Approximate values from a learned model for known or invented materials

1. PrPt2Zn (Fm-3m): ML-DFT (PBEsol) modulus of rigidity (G) 16.0 GPa
2. body-centered cubic Ti, dilute Mn impurity: ML-DFT (r2SCAN) solution energy relative to the elemental solute -0.11 eV
3. SrFe₂(V₂O₇)₂ (P1̄): ML-hybrid DFT (HSE06) high-frequency dielectric constant 3.94
4. Sr₂YBiSe₅ (Cm): ML-r2SCAN and r2SCAN+rVV10 static εr 23.9